Estimates for ideal, clean interfaces

1. monoclinic hafnium triselenide (001)/half-Heusler ZrCoBi(110): surrogate r2SCAN+rVV10 separation work 1.32 J/m^2
2. tetragonal krypton difluoride (101)/trigonal Hf₂N₂S(011̄1): surrogate r2SCAN+rVV10 separation work 1.77 J/m^2
3. Fm-3m CoSi2(110) on C2/c Ta2O5(100): surrogate r2SCAN+rVV10 (remark: this method failed a lab check: work of separation) separation work 1.01 J/m^2
4. chalcopyrite silver indium telluride (110)/cubic magnesium silicide (110): surrogate r2SCAN+rVV10 separation work 1.36 J/m^2
5. strontium(001)–lithium oxide (110) (antifluorite structure) interface: surrogate r2SCAN+rVV10 (remark: this method failed a lab check: a work of adhesion's change between two substrates) ideal work of separation (W_sep) 0.67 J/m^2
6. L12 ThRh₃(100)/hexagonal niobium nitride (101̄2): surrogate r2SCAN+rVV10 separation work 5.35 J/m^2
7. R-3c NdAlO3(10-14) on P2/c ScNbO4(110): surrogate r2SCAN+rVV10 separation work 2.14 J/m^2
8. tantalum(110)–N-ended tantalum nitride (112̄1) (ε-TaN structure) interface: surrogate r2SCAN+rVV10 (remark: this method has passed no lab check, and failed one on pairs that react) ideal work of separation (W_sep) 4.57 J/m^2
9. hexagonal Nb₂AlC(101̄0)/simple cubic polonium(100): surrogate r2SCAN+rVV10 separation work 1.57 J/m^2
10. CrB-type tantalum monoboride (010)/orthorhombic dicesium trisulfide (110): surrogate r2SCAN+rVV10 (remark: this method failed a lab check: work of separation) separation work 1.25 J/m^2
11. β-Co(111)/hexagonal zinc(0001): surrogate r2SCAN+rVV10 separation work 3.02 J/m^2
12. orthorhombic scandium monosilicide (010)/tetragonal tin(110): surrogate r2SCAN+rVV10 separation work 1.65 J/m^2
13. tetragonal pentatantalum trisilicide (211)/tetragonal TaRu(111): surrogate r2SCAN+rVV10 separation work 4.39 J/m^2
14. CrSi2-type tantalum digermanide (101̄1)/rhombohedral KYS₂(0001): surrogate r2SCAN+rVV10 (remark: this method failed a lab check: work of separation) separation work 0.35 J/m^2
15. orthorhombic zirconium digermanide (010)/B2 NdZn(100): surrogate r2SCAN+rVV10 separation work 3.32 J/m^2
16. Im-3m Mo(110) on P-62m TaN(10-11): surrogate r2SCAN+rVV10 separation work 4.14 J/m^2